Surrogate-model predictions

Formula & Theory & Remark & Work of separation [J m-2] \\
\hline
HfS3(001) with an YNi2(111) overlayer & surrogate r2SCAN+rVV10 & this method failed a lab check: work of separation & 2.32 \\
Ba5Sb4(201) with a HgI2(001) overlayer & surrogate r2SCAN+rVV10 & - & 1.13 \\
P-6m2 TaN(11-20) on P41212 SiO2(001) & surrogate r2SCAN+rVV10 & this method failed a lab check: work of separation & 2.67 \\
FeSi-structured CoSi(110) covered by Al3Sc(111) & surrogate r2SCAN+rVV10 & this method has passed no lab check, and failed one on pairs that react & 2.62 \\
YSi(010) with a Ru2Si(001) overlayer & surrogate r2SCAN+rVV10 & - & 3.54 \\
NbIr3(100) with a MoC(10-10) overlayer & surrogate r2SCAN+rVV10 & - & 5.75 \\
Pd(100) with a CuAl(001) overlayer & surrogate r2SCAN+rVV10 & - & 5.24 \\
CdO(100) with a ScAlCO(01-12) overlayer & surrogate r2SCAN+rVV10 & - & 1.99 \\
Cu2ZnSiTe4(001) with a PtGe2(110) overlayer & surrogate r2SCAN+rVV10 & this method failed a lab check: work of separation & 0.83 \\
Pm-3m Ni3Ge(110) on Im-3m Mo(110) & surrogate r2SCAN+rVV10 & - & 5.13 \\
NaYS2(10-14) with a Si(110) overlayer & surrogate r2SCAN+rVV10 & - & 0.78 \\
Fd-3m LaPt2(100) on Pnma CaZrO3(010) & surrogate r2SCAN+rVV10 & this method failed a lab check: work of separation & 2.22 \\
Pt(110) with an Ir3Ge7(110) overlayer & surrogate r2SCAN+rVV10 & - & 3.73 \\
Pca21 ZrO2(100) on P21/m PbTi3O7(001) & surrogate r2SCAN+rVV10 & - & 1.61 \\
Cu2ZnSnS4(001) with a Hf3Ge(100) overlayer & surrogate r2SCAN+rVV10 & this method failed a lab check: work of separation & 3.59 \\
CaAg(001) with a NiSb(10-11) overlayer & surrogate r2SCAN+rVV10 & - & 1.96 \\
Pd4S(100) with a ThRh3(111) overlayer & surrogate r2SCAN+rVV10 & - & 3.65 \\
ZnAl2S4(100) with a SrZrN2(10-14) overlayer & surrogate r2SCAN+rVV10 & - & 1.08 \\
Pt(111) with a BaNbO3(100) overlayer & surrogate r2SCAN+rVV10 & - & 3.46 \\
FeP2(001) with an Au(111) overlayer & surrogate r2SCAN+rVV10 & this method failed a lab check: work of separation & 2.17 \\
BeO(10-10) with an YbSi2(11-21) overlayer & surrogate r2SCAN+rVV10 & this method failed a lab check: work of separation & 0.9 \\
La2SiO5(100) with a ZrTe(10-11) overlayer & surrogate r2SCAN+rVV10 & this method failed a lab check: work of separation & 1.23 \\
Fm-3m Pb(100) on P6422 TaSi2(10-10) & surrogate r2SCAN+rVV10 & - & 1.77 \\
NbAs(103) with a CrB(010) overlayer & surrogate r2SCAN+rVV10 & - & 3.67 \\
KPrS2(10-14) with a Li(110) overlayer & surrogate r2SCAN+rVV10 & this method failed a lab check: work of separation & 0.67 \\
MgSiN2(100) with a LiPd(0001) overlayer & surrogate r2SCAN+rVV10 & this method failed a lab check: work of separation & 1.96 \\
Cmcm HfGe2(001) on I4/mmm WSi2(001) & surrogate r2SCAN+rVV10 & - & 2.55 \\
monoclinic ZrO2(110) with a Th(111) overlayer & surrogate r2SCAN+rVV10 & this method failed a lab check: work of separation & 1.66 \\
Ba2Nb5O9(001) with a Ta(110) overlayer & surrogate r2SCAN+rVV10 & - & 2.37 \\
SrSi6N8(010) with an YB4(110) overlayer & surrogate r2SCAN+rVV10 & this method failed a lab check: work of separation & 2.8 \\
CoSi(100) with a ZrGe(010) overlayer & surrogate r2SCAN+rVV10 & - & 2.95 \\
Li2S(111) with a CaAg(010) overlayer & surrogate r2SCAN+rVV10 & this method failed a lab check: work of separation & 0.54 \\